These calculated values have been blurred a little, so none is exact

| Formula | Space group | System | Theory | Remark | Result |
|---|---|---|---|---|---|
| Ga2O3 | C2/m | Ca hopping via vacancies, β-phase, on Ga's site, paired with a vacancy of Ga, charge -4 | approximate r2SCAN | The guest and the vacancy have formal charges of one sign, so they may repel, and be kept together only by the definition; In r2SCAN a form with the empty site further from the guest, or the host further rearranged, lies up to 0.5 eV below the lowest compact form; The r2SCAN search in 90 sites also met a path whose top is at only about 1.8 eV | migration barrier (along [0 1 0]) 2.1 eV |
| GaSb | F-43m | migration of interstitial P, zinc-blende, charge -1 | approximate HSE06 | The final single points moved r2SCAN's barrier by +0.25 eV, so it depends on the k-points, or on which electronic state a run finds | activation energy for migration (in all three dimensions) 0.74 eV |
| YF3 | Pnma | interstitial Al atom with charge +3, orthorhombic | approximate r2SCAN | - | hopping barrier for long-range diffusion (along [0 1 0]) 2.31 eV |
| zinc-blende ZnSe | - | S_Se with a neighbouring V_Se, q = +2 | approximate r2SCAN | - | migration barrier (in all three dimensions) 1.8 eV |
| CoSi2 | - | Mo_Co with a neighbouring V_Co, fluorite-type | approximate r2SCAN | - | migration barrier (in all three dimensions) 2.39 eV |
| Nb | - | Au_Nb with a neighbouring V_Nb, bcc | approximate r2SCAN | - | rate-limiting migration barrier (in all three dimensions) 0.86 eV |
| Sc2O3 | Ia-3 | +3 state of Ga_i, bixbyite | approximate r2SCAN | - | hopping barrier for long-range diffusion (in all three dimensions) 1.26 eV |
| tin oxide SnO | P4/nmm | migration of the vanadium interstitial, tetragonal, q = +2, unpaired electrons: 3 | approximate HSE06 | - | migration barrier in the (0 0 1) plane 1.36 eV |
| HfO2 | - | interstitially diffusing B carrying total charge +3, polar orthorhombic | approximate r2SCAN | - | migration barrier (along [0 0 1]) 0.55 eV |
| hexagonal La2O3 | - | Zr_La + V_La complex in charge state -2 | approximate r2SCAN | - | long-range migration barrier (within the (0 0 1) plane) 1.81 eV |
| 3C-SiC | - | S on interstitial sites in the 0 charge state | approximate r2SCAN | r2SCAN's barrier changed by +0.32 eV from the smaller supercell to the larger, so it may not be converged in the cell's size | migration barrier (in all three dimensions) 1.42 eV |
| LiTaO3 | - | interstitially diffusing Mn carrying total charge +3, rhombohedral, unpaired electrons: 4 | approximate HSE06 | - | migration enthalpy (within the (0 0 1) plane) 1.96 eV |
| SrTiO3 | I4/mcm | interstitial Hf diffusion, tetragonal, charge +4 | approximate HSE06 | - | migration barrier (in all three dimensions) 3.06 eV |
| quartz-type GeO2 | - | Al interstitial in the +1 charge state | approximate HSE06 | - | migration barrier (in all three dimensions) 2.76 eV |
| Si | Fd-3m | Zn migration by the interstitial mechanism, diamond-cubic, charge 0 | approximate HSE06 | - | migration barrier (in all three dimensions) 0.81 eV |
| ZrO2 | P21/c | -1 state of interstitially diffusing Au, monoclinic | approximate r2SCAN | The r2SCAN search in 96 sites also met a path whose top is at only about 1.3 eV | migration energy (within the (1 0 0) plane) 2.38 eV |
| LaAlO3 | - | +4 state of Ge atom at an interstitial site, rhombohedral | approximate r2SCAN | - | migration barrier (along [1 2 -1]) 1.52 eV |
| SnO2 | - | F interstitial in charge state -1, rutile | approximate HSE06 | - | migration barrier (along [0 0 1]) 0.09 eV |
| Al2O3 | - | Hf on the Al site paired with a Al vacancy carrying total charge -2, corundum | approximate r2SCAN | - | migration barrier (within the (0 0 1) plane) 2.69 eV |
| zinc-blende AlAs | - | Se_As–V_As pair, q = -2 | approximate r2SCAN | - | activation energy for migration (in all three dimensions) 2.9 eV |
| BAs | F-43m | Sn_B with a neighbouring V_B [-2], zinc-blende | approximate r2SCAN | The r2SCAN search in 216 sites also met a path whose top is at only about 3.6 eV | migration barrier (in all three dimensions) 4.06 eV |
| C | Fd-3m | Br_int in charge state +1, diamond-cubic | approximate r2SCAN | - | long-range migration barrier (in all three dimensions) 5.48 eV |
| SiGe | F-43m | Sn atom at an interstitial site in the 0 charge state, ordered zinc-blende | approximate HSE06 | - | migration enthalpy (in all three dimensions) 1.55 eV |
| anatase TiO2 | - | Mg_Ti + V_Ti complex [-6] | approximate r2SCAN | The guest and the vacancy have formal charges of one sign, so they may repel, and be kept together only by the definition | rate-limiting migration barrier (along [0 1 0]) 1.93 eV |